Surrogate-model predictions for real and hypothetical materials (not simulated directly)

ML-HSE06+D3 run on CaSnS2 (R-3m, No. 166) finished: predicted bandgap energy = 1.74 eV
ML-r2SCAN with hybrid band edges run on a-La0.8Si0.2O1.6 gate dielectric on WSe2 monolayer (remark: a learned potential made the glass; this method failed a lab check) finished: conduction band offset (La0.8Si0.2O1.6 minus WSe2) = 3.06 eV
ML-r²SCAN run on SiO2/HfO2 (amorphous, oxide dipole layer with In/Sc = 50/50) (remark: a learned potential made the glass; this method failed a lab check; the HfO2 is largely crystalline) finished: V_t shift = -0.121 V
an ML model of a learned potential run on a-Sc12.4Si11.2La10.4Sr4.6O61.3 finished: mass density = 4.35 g/cm^3